Rough figures, taken from calculations and perturbed at random.

For C on O's site next to Si on Hf's site in HfO2 (Pca21), the ε(+4/+2) − Ev at the approximate PBE0 level of theory is about 3.09 eV.
The table lists the approximate r2SCAN+rVV10 with HSE06 band edges valence band offset of HfSiO₄ with respect to GeTe for HfSiO₄ (100) on a cubic GeTe (110) substrate as about -4.85 eV.
[approximate r2SCAN (VASP, relaxed)] The E_seg (bulk → site) for the Ga_Si defect coordinated to 2 Ge and 2 Si at site 1 in plane 2 of Si₀.₅Ge₀.₅/a-Ti₀.₃₃(Si,Ge)0.67 junction sample 2 is 0.16 eV.
For reference, the approximate r²SCAN ε(0/−2) − Ev for N replacing O adjacent to N replacing O in theta-Al₂O₃ is about 3.14 eV.
Entry for S in place of Ge or Si at the interface of Si0.75Ge0.25 on Si(110) (1.19×10¹⁴ per cm²) (remark: the alloy is an ordered stand-in): approximate r²SCAN solute segregation energy ΔE_seg referenced to a bulk-like site in Si = -0.15 eV.
For the p-type Schottky barrier for a Ho/GaAs (110) Schottky contact (remark: this method failed a lab check: a barrier's change between two contacts on one III–V crystal; this method failed a lab check: a barrier's change between two nitrides or other such compounds on Si or Ge; 4f levels left out), the approximate r2SCAN with HSE06 band edges value is about 0.45 eV.
